Machine-learning estimates, not calculations

1. HfO2 (Pca21), substitutional Se on the O site in the first coordination shell of the Mn-on-Hf substitution: ML-predicted HSE06 (remark: shallow levels aren't counted) transition level above valence band (-2/-3) 4.87 eV
2. β-Ga2O3, nearest-neighbor pair of Mo at a Ga site and substitutional Fe on the Ga sublattice: ML-HSE06 binding energy of the complex formed via Fe_Ga(0) + Mo_Ga(0) → Fe_Ga–Mo_Ga(0) 0.1 eV